- Hf7Pt2Sn2 (space group Imm2): ML-r2SCAN reflectance at 650 nm 51 %